Surrogate-model predictions

hexagonal BN, complex of the Be_B substitutional defect and the Ni_i defect at nearest-neighbour separation; estimated HSE06; pair binding energy at total charge +1 2.71 eV